crystal & symmetry & case & functional & remark & result \\
\hline
Zn8Ni24Sn3B (zinc nickel tin boride) & Pc & (010) face & ML-r2SCAN & - & r²SCAN adsorption energy of H -0.73 eV \\
InAsSb (12.5% Sb)/AlAsSb (75% Sb) interface, strained to GaSb (001) & - & - & ML-HSE06+SOC & this method failed a lab check & valence-band offset (InAs0.875Sb0.125 minus AlAs0.25Sb0.75) 0.04 eV \\
C12H12N4 & P2_1/c & - & ML-r²SCAN+rVV10 & - & estimated bandgap energy 3.15 eV \\
Sn4Te3S2 & C2/m & (31-2) face & ML-r2SCAN & - & E_vac − EF 4.74 eV \\
monoclinic HfS3(001) on top of perovskite YScO3(001) & - & - & ML-r²SCAN+rVV10 with HSE06 band edges & - & valence-band offset (HfS3 minus YScO3) -0.30 eV \\
MgTiAu2 & Pmmm & (041) surface & ML-r2SCAN & - & E_vac − EF 4.08 eV \\
InCu4Zn8 intermetallic & I4/mmm & - & ML-r2SCAN & - & formation enthalpy -0.05 eV atom⁻¹ \\
AgB (silver boride) & Cmcm & (001) face & ML-r2SCAN & - & E_vac − EF 4.28 eV \\